Estimates from a network trained on simulations for possibly hypothetical materials

Q: What does ML-r²SCAN+rVV10 give for amorphous Zr16Se72Nb12 (remark: a learned potential made the glass)?
A: The density is 4.86 g/cm³.

Task: estimate the ML-r²SCAN+rVV10 result for amorphous Al₀.₆₂Lu₀.₂₄B₀.₁₄O₁.₅ (remark: a learned potential made the glass).
Answer: density 4.77 g/cm³